A fitted model's guesses for known or invented materials (not first-principles results):

ML-r²SCAN gives MgZrIr2 (space group Cmcm, #63) a plasma energy ħω_p of 2.60 eV.
ML-r²SCAN predicts that IrPtAg5 (space group P4/mmm) has a plasma energy ħω_p of 5.48 eV.
ML-r²SCAN predicts that AlAgPdV (space group F-43m, #216) has a plasma energy ħω_p of 3.75 eV.
ML-r²SCAN predicts that Rh4Cd2Ba3O13 (space group P4/mmm, #123) has a plasma energy ħω_p of 1.69 eV.